Every entry in this file is a machine-learned estimate of what the listed functional would return, not a calculated or measured result. Some random noise has been added.

The ML-estimated HSE06 prediction for the binding energy (neutral defects, isolated defects minus complex) of F_N-Ni_i in hexagonal BN is 4.39 eV.
For a system consisting of one iron atom in an interstitial position at the interface that Ge (001) forms with CoSi (FeSi type) (remark: an idealized interface), the ML-estimated r²SCAN dopant segregation energy is -3.5 eV.
The binding energy of the complex (positive = bound) for neutral pair from neutral constituents obtained with ML-estimated HSE06 for a defect pair of a Mo-on-B substitution and a Cu-on-B substitution in hexagonal BN is 1.7 eV.
Note that the ML-estimated r²SCAN solute segregation energy (energy with the dopant at its preferred interface site less that with it in the semiconductor) for a single titanium interstitial at the interface of a-Hf0.6Mg0.4O1.6 on Si (001) (remark: an idealized interface; a learned potential made the glass) is -1.0 eV.
Using ML-estimated r²SCAN, we find that the segregation energy (minimum dopant energy over interface sites minus its energy within the semiconductor) for an interstitial manganese atom at the plane of contact between LaC2 and Si (001) (remark: an idealized interface) is about -1.80 eV.
ML-estimated HSE06 | the P2SbV complex in diamond cubic silicon (#227) | total binding energy (neutral cluster relative to all its separate neutral parts, positive if bound) | about 4.99 eV
Using ML-estimated HSE06, we find that the E<sub>bind</sub> (positive = bound) for neutral pair from neutral constituents for a nearest-neighbor Ni<sub>Hf</sub>–Br<sub>O</sub> pair in hafnon (hafnium silicate) is 6.30 eV.
Method: ML-estimated HSE06; property: total cluster binding energy; structure: a vacancy with one As and three Al on neighbouring lattice sites in diamond-cubic Ge (#227) (remark: all defects neutral); value: 2.9 eV.
Based on ML-estimated r²SCAN, the relaxed work of separation (cost per unit area of detaching the film, with the impurity on the more favourable face) for an interface holding oxygen at an areal density of 11.5 nm^-2 between Sc (0001) and B-terminated ZrB2 (0001) (remark: not checked against measurements) is estimated at 6.2 J/m².
System: the Re (0001)/Pb-terminated PbTiO3 (100) interface after the addition of 1/2 ML of fluorine (remark: not checked against measurements); functional: ML-estimated r²SCAN; work of adhesion (energy per area to part the interface into relaxed surfaces, leaving the impurity where the energy is lower): 0.7 J/m².
This section concerns Tl (0001) bonded to Li2SiO3 (100) with 6.0e14 atoms/cm² of oxygen in between (remark: this method failed a lab check: a work of adhesion's change between two substrates), whose interfacial work of separation in ML-estimated r2SCAN+rVV10 is 0.39 J/m².
For a system consisting of the interface between Ag (111) and Ta-terminated ε-TaN-type TaN (0001) containing 7.5 carbon atoms per square nanometre (remark: not checked against measurements), the ML-estimated r²SCAN separation energy per unit area (after relaxation, impurity kept on the side that minimizes the energy) is about 1.7 J/m².
For reference, the ML-estimated r²SCAN dopant segregation energy for one silver atom in an interstitial position where a-Sc0.9Hf0.1O1.55 meets Si (001) (remark: an idealized interface; a learned potential made the glass) is -1.5 eV.
